A fitted model's guesses for possibly hypothetical materials (not calculations)

ML-r2SCAN+rVV10 run on bilayer LiPH₂O₂ (remark: this method failed a lab check) finished: ideal work of separation = 0.153 J/m^2
ML-r2SCAN+rVV10 run on bilayer PbAs₂Se₄ (remark: this method failed a lab check) finished: ideal work of separation = 0.323 J/m^2
ML-r2SCAN+rVV10 run on bilayer TaReTe₄ (remark: this method failed a lab check) finished: ideal work of separation = 0.347 J/m^2
ML-r2SCAN+rVV10 run on bilayer InSb₂S₄Cl (remark: this method failed a lab check) finished: ideal work of separation = 0.412 J/m^2
ML-r2SCAN+rVV10 run on bilayer LuTeCl (remark: this method failed a lab check) finished: ideal work of separation = 0.237 J/m^2
ML-r2SCAN+rVV10 run on bilayer LiOH (remark: this method failed a lab check) finished: ideal work of separation = 0.307 J/m^2
ML-r2SCAN+rVV10 run on bilayer Au2Se3O10 (remark: this method failed a lab check) finished: ideal work of separation = 0.396 J/m^2
ML-r2SCAN+rVV10 run on bilayer Na₂Hf(OH)₆ (remark: this method failed a lab check) finished: ideal work of separation = 0.456 J/m^2
ML-r2SCAN+rVV10 run on bilayer TaMn₂S₃ (remark: this method failed a lab check) finished: ideal work of separation = 0.343 J/m^2
ML-r2SCAN+rVV10 run on bilayer K₂Pt(OH)₆ (remark: this method failed a lab check) finished: ideal work of separation = 0.557 J/m^2
ML-r2SCAN+rVV10 run on bilayer LaPTe₃ (remark: this method failed a lab check) finished: ideal work of separation = 0.299 J/m^2
ML-r2SCAN+rVV10 run on bilayer TaOsS₄ (remark: this method failed a lab check) finished: ideal work of separation = 0.362 J/m^2